Estimated by a model fitted to DFT

hexagonal CoSn(10-10) on hexagonal Ti(0001) by ML-predicted r²SCAN+rVV10 -> work of separation W_sep 4.2 J m-2
P63/mmc Al5C3N(0001) on Fd-3m MgAl2O4(111) by ML-predicted r²SCAN+rVV10 -> work of separation W_sep 2 J m-2
hexagonal Tl(10-11) on cubic CdTe(100) by ML-predicted r²SCAN+rVV10 (remark: this method failed a lab check: work of separation) -> work of separation W_sep 0.5 J m-2
trigonal Pr₂O₂S(0001) on tetragonal MgGeP₂(100) by ML-predicted r²SCAN+rVV10 -> work of separation W_sep 0.7 J m-2
Fm-3m Au(100) on P4/mmm FePt(100) by ML-predicted r²SCAN+rVV10 -> work of separation W_sep 3.5 J m-2
W(110) (Im-3m) on InSe(0001) (P-6m2) by ML-predicted r²SCAN+rVV10 (remark: this method failed a lab check: work of separation) -> work of separation W_sep 1.5 J m-2
TiSi₂(010) (Cmcm) on tetragonal Ag₂BaGeS₄(001) by ML-predicted r²SCAN+rVV10 (remark: this method failed a lab check: work of separation) -> work of separation W_sep 1.4 J m-2
P63/mmc BaNiO3(10-10) on R-3 ZnPdF6(0001) by ML-predicted r²SCAN+rVV10 -> work of separation W_sep 1.1 J m-2